monoclinic YCuTeS (No. 14), Zr_Y
functional: ML-r2SCAN with HSE06 band edges
remark: further charges may be stable
(1+/0) charge transition level above the VBM: 0.90 eV

ZnTiO3 (R-3), Al on Zn's site
functional: ML-r2SCAN with HSE06 band edges
remark: further charges may be stable
(1+/0) charge transition level above the VBM: 4.03 eV

monoclinic Ga4GeO8 (No. 12), Al_Ga
functional: ML-r2SCAN with HSE06 band edges
remark: further charges may be stable
(1+/0) charge transition level above the VBM: 0.83 eV

trigonal silver scandium indium oxide Ag2ScInO4 (No. 164), Ga_Sc
functional: ML-HSE06
remark: further charges may be stable
(1+/0) charge transition level above the VBM: 0.01 eV

orthorhombic perovskite SrHfO3 (No. 62), Hf_i
functional: ML-DD-RSH-CAM
remark: further charges may be stable
(1+/0) charge transition level above the VBM: 6.21 eV

Cs3Y(PO4)2 (P21), Mg on Y's site
functional: ML-r2SCAN with HSE06 band edges
remark: further charges may be stable
(1+/0) charge transition level above the VBM: 0.92 eV

Ba2MgIn2P4 (C2/m), In on Mg's site
functional: ML-r2SCAN with HSE06 band edges
remark: further charges may be stable
(1+/0) charge transition level above the VBM: 1.06 eV

cubic ruthenium sulfide RuS2 (No. 205), F_S
functional: ML-r2SCAN with HSE06 band edges
remark: further charges may be stable
(1+/0) charge transition level above the VBM: 1.19 eV

Mn2GaAgSe4 (P63/mmc), Ga vacancy
functional: ML-r2SCAN with HSE06 band edges
remark: further charges may be stable
(1+/0) charge transition level above the VBM: 0.14 eV

orthorhombic potassium gallium sulfide K3GaS4 (No. 31), Si_Ga
functional: ML-HSE06
remark: further charges may be stable
(1+/0) charge transition level above the VBM: 2.23 eV

SiSO4 (P21), interstitial S
functional: ML-r2SCAN with HSE06 band edges
remark: further charges may be stable
(1+/0) charge transition level above the VBM: 1.92 eV

cubic ordered Ga0.875Al0.125As (No. 216), Si_Ga
functional: ML-HSE06
remark: further charges may be stable
(1+/0) charge transition level above the VBM: 1.48 eV

BaScF5 (C2/c), Sc on Ba's site
functional: ML-HSE06
remark: further charges may be stable
(1+/0) charge transition level above the VBM: 7.57 eV

hexagonal cadmium selenide CdSe (No. 186), Se_i
functional: ML-HSE06
remark: further charges may be stable
(1+/0) charge transition level above the VBM: 0.38 eV

TlBiP2S7 (P21/c), S on Bi's site
functional: ML-HSE06
remark: further charges may be stable
(1+/0) charge transition level above the VBM: 1.03 eV

orthorhombic Ca(BH4)2 (No. 70), Pm_Ca
functional: ML-DD-RSH-CAM
remark: further charges may be stable; 4f levels left out
(1+/0) charge transition level above the VBM: 6.79 eV

tetragonal copper zinc tin selenide Cu2ZnSnSe4 (No. 82), Zn_Cu
functional: ML-r2SCAN with HSE06 band edges
remark: further charges may be stable
(1+/0) charge transition level above the VBM: 0.79 eV

orthorhombic Cd5Cu3Si3Ag3Se14 (No. 20), Sr_Ag
functional: ML-DD-RSH-CAM
remark: further charges may be stable
(1+/0) charge transition level above the VBM: 1.88 eV

In3Ga10Ag5Se22 (C2), interstitial Ag
functional: ML-r2SCAN+rVV10 with HSE06 band edges
remark: further charges may be stable
(1+/0) charge transition level above the VBM: 1.60 eV

orthorhombic scandium indium telluride ScInTe3 (No. 36), Sn_Sc
functional: ML-HSE06
remark: further charges may be stable
(1+/0) charge transition level above the VBM: 0.40 eV

orthorhombic GaPO4 (No. 63), P_i
functional: ML-r2SCAN with HSE06 band edges
remark: further charges may be stable
(1+/0) charge transition level above the VBM: 4.59 eV

tetragonal magnesium mercury barium telluride MgHg2BaTe4 (No. 121), Zr_Ba
functional: ML-DD-RSH-CAM
remark: further charges may be stable
(1+/0) charge transition level above the VBM: 1.25 eV

monoclinic BaGeAsP (No. 9), Mg_Ge
functional: ML-r2SCAN with HSE06 band edges
remark: further charges may be stable
(1+/0) charge transition level above the VBM: 0.13 eV

hexagonal barium niobium oxide Ba4Nb2O9 (No. 176), Cl_O
functional: ML-r2SCAN with HSE06 band edges
remark: further charges may be stable
(1+/0) charge transition level above the VBM: 3.78 eV